Compound & Space group & Case & Functional & Percent of lattice heat conduction due to interband phonon tunneling \\
\hline
ZnNiWO$_{6}$ & P$\bar{3}$1c & temp. 300 K & ML-r²SCAN+U & 9.7 \\
Cd$_{2}$Ge$_{3}$O$_{8}$ & C2/m & temp. 300 K & ML-DFT-r2SCAN & 5.0 \\
CaTiO3 & R3c & at 300 K & ML-r²SCAN+U & 13.0 \\
MgPtF$_{6}$ & P$\bar{3}$1c & temp. 300 K & ML-r²SCAN+U & 4.9 \\
CH3CeO7S & P43 & at 300 K & ML-r²SCAN+U & 31.9 \\
FeF3 & P321 & at 300 K & ML-DFT-r2SCAN & 12.4 \\
NdIn3(BO3)4 & R32, #155 & temperature: 300 K & ML-DFT-r2SCAN & 15.5 \\
Ba$_{2}$MnN$_{3}$ & P$\bar{1}$ & temp. 300 K & ML-DFT-r2SCAN & 7.0 \\